ML-DFT-r2SCAN predicts that Au1 P1 Ti1 in P3m1, No. 156 has an interband ε2 (1 eV) of 34.5. ML-DFT-r2SCAN predicts that K3TlSi2O7 in P63/mmc (at 300 K) has a tunnelling percent of conductivity of 34.5. ML-DFT-r2SCAN predicts that Zr2CoN in Cmcm has a reflectance (450 nm) of 50.0 %. ML-DFT-r2SCAN predicts that a neutral arsenic vacancy defect (Vac_As) in As1 Cu3 Se4 in I-42m, No. 121 has a change of the net moment by a vacancy of 0.001 μB. ML-DFT-r2SCAN gives Ca1 F4 Sr1 in I4_1/amd, No. 141 (at a temperature of 300 K) a median lifetime (heat carriers) of 5.1 ps. ML-DFT-r2SCAN predicts that VNiB4 in P6/mmm has a size of the spin polarisation at Fermi level of 0.5 %. ML-r2SCAN+rVV10 predicts that cubic CsBr(110) covered by tetragonal BaSrTi2O6(100) [perovskite (110)], fit 2 has an interface dipole of 1.07 eV. ML-DFT-r2SCAN predicts that FrCaAsO4 in P21/m has a r2SCAN gap without the coupling of 4.47 eV.